Estimated by a model fitted to DFT

At the surrogate r2SCAN+rVV10 level, Cmcm HfSi2(010) on top of I41/a SrWO4(112) (remark: this method failed a lab check: work of separation) shows a separation work of 1.58 J/m².
At the surrogate r2SCAN+rVV10 level, Pm-3m VRh3(110) on top of Pnma SrTa2O6(001) (remark: this method failed a lab check: work of separation) shows a separation work of 1.77 J/m².
According to surrogate r2SCAN+rVV10, Na(110) on TiO2(110) (rutile structure) (remark: this method failed a lab check: a work of adhesion's change between two substrates) has an ideal work of separation (W_sep) of 1.61 J/m².
At the surrogate r2SCAN+rVV10 level, I41md NbP(001) on top of I-42d CuInS2(101) (remark: this method failed a lab check: work of separation) shows a separation work of 2.7 J/m².
According to surrogate r2SCAN+rVV10, Cmcm FeAl6(111) on P42/mnm Bi2MgO6(100) (remark: this method failed a lab check: work of separation) has a separation work of 5.66 J/m².
According to surrogate r2SCAN+rVV10, R-3c Ni3C(11-23) on Pnma NiGe(001) has a separation work of 3.27 J/m².
According to surrogate r2SCAN+rVV10, Pnma Cr3C2(001) on Pm-3m CsBr(110) (remark: this method failed a lab check: work of separation) has a separation work of 0.56 J/m².
At the surrogate r2SCAN+rVV10 level, Ti(0001) on MgCO3(10−14) (calcite structure) (remark: this method failed a lab check: a work of adhesion's change between two substrates) shows an ideal work of separation (W_sep) of 1.6 J/m².
At the surrogate r2SCAN+rVV10 level, Cmcm CrB(111) on I4/mmm TaNi2(001) shows a separation work of 4.73 J/m².
According to surrogate r2SCAN+rVV10, Pnma IrSi(101) on top of I4122 CdAs2(100) (remark: this method failed a lab check: work of separation) has a separation work of 1.43 J/m².
According to surrogate r2SCAN+rVV10, Cmcm Zr3AlN(021) on top of P63/mmc Zn(0001) has a separation work of 2.72 J/m².
At the surrogate r2SCAN+rVV10 level, P4/nmm Ta2Se(001) on top of Pm-3m SrMg(100) shows a separation work of 1.06 J/m².